Values estimated by a neural network for known or invented materials:

Calculations on triclinic C8H10Br3NO8Pb [No. 2] with ML-r²SCAN+rVV10 yield a conduction-band effective mass of 5.3 m0.

Calculations on Ge3Te2S [P3m1] (at 300 K) with ML-r²SCAN+rVV10 yield a lattice thermal conductivity κ_pure of isotopically pure material of 1.89 W/m-K.

Calculations on the Zr2PS2 homobilayer with ML-r²SCAN+rVV10 (remark: this method failed a lab check) yield a separation energy per unit area of 0.327 J/m^2.

Calculations on a (001)-oriented surface of triclinic Ni7Co3Ta15 [No. 1] with ML-r2SCAN yield an E_surf of 2.80 J/m^2.

Calculations on a-Fe61Hf19La14B6 with ML-r2SCAN (remark: a learned potential made the glass) yield a density (d) of 8.74 g cm⁻³.

Calculations on a Re3Zr/a-Al2O3 stack with ML-r2SCAN (remark: a learned potential made the glass; this method failed a lab check) yield an EWF of 3.85 eV.

Calculations on CaTbPt6 [P4/mmm] with ML-r2SCAN yield an electrical resistivity at 300 K of 17.3 μΩ cm.

With ML-r2SCAN, we obtain for Ti in the Cu matrix (T = 750 K) a grain boundary segregation free energy of -0.43 eV.

Calculations on a (201)-oriented surface of tetragonal MoHf2B2 [No. 127] with ML-r2SCAN yield a work function of 4.17 eV.

Calculations on amorphous Al72H28 at 2.296 g/cm³ with ML-r²SCAN+rVV10 (remark: a learned potential made the glass) yield a formation energy of 0.08 eV/atom.

Calculations on monoclinic VNb3LuY3O16 [No. 13] with ML-r2SCAN yield an ion-clamped dielectric constant of 4.87.

With ML-GW (G₀W₀@r²SCAN), we obtain for Cu2GeO3 [Cc] an estimated energy gap of 0.94 eV.

Calculations on the (001) surface of BaSr3Sc2TaNbO12 [P2/c] with ML-r2SCAN yield an E_surf of 1.23 J/m^2.

Calculations on trigonal CaCd2P2(10-11) on a tetragonal Ba3SiO5(001) substrate, coincidence cell 2 with ML-r²SCAN+rVV10 with HSE06 band edges yield a valence band offset Ev(film) − Ev(substrate) of 1.20 eV.

Calculations on non-crystalline HfO2-SiO2-ZrO2 (molar ratio 45:38:17) with ML-r²SCAN+rVV10 (remark: a learned potential made the glass) yield a formation energy of -3.40 eV/atom.

With ML-r²SCAN+rVV10 with HSE06 band edges, we obtain for Cmcm Hf3AlN(001) on Pa-3 SrN2O6(100) (remark: this method failed a lab check) an Ec − EF at the interface of 0.93 eV.

Calculations on non-crystalline Si0.92Ca0.08O1.02N0.6 with ML-r²SCAN+rVV10 (remark: a learned potential made the glass) yield a formation energy of -2.21 eV/atom.

Calculations on K and Nb on each other's sites in K3NbO(PO4)2 [P21/c] (charge: 0) with ML-r2SCAN yield a formation energy of a close antisite pair of 3.85 eV.

Calculations on Ba5Fe4NiGe2O16 [P-3m1] with ML-r²SCAN+U yield an estimated energy gap of 2.36 eV.

Calculations on triclinic MoLaO4 [No. 2] with ML-r²SCANh yield a static k value of 19.1.

Calculations on an amorphous SiO2–HfO2 dielectric stack incorporating a layer of Ga–Th–O with cation fractions of 75% Ga and 25% Th with ML-r2SCAN (remark: a learned potential made the glass; this method failed a lab check; the HfO2 is largely crystalline) yield a ΔVth of 0.017 V.

With ML-r²SCAN+U, we obtain for a (001)-oriented surface of monoclinic Mg6BiYO9 [No. 4] (from the bulk band edges) an ionization energy of 4.24 eV.

With an ML model of the study of adsorption in HSE06+D4 (starting from r²SCAN+rVV10's structures), we obtain for a (101)-oriented surface of tetragonal SnMn2Mg2Sb [No. 99] an adsorption energy of oxygen from HSE06 with the D4 dispersion correction of -1.06 eV.

Calculations on the AgNbO3/ScInO3 heterojunction, strained to PrScO3 (001) with an ML model of a dielectric-dependent hybrid with spin–orbit coupling (remark: this method failed a lab check) yield a conduction band offset Ec(second layer) − Ec(first layer) of 1.77 eV.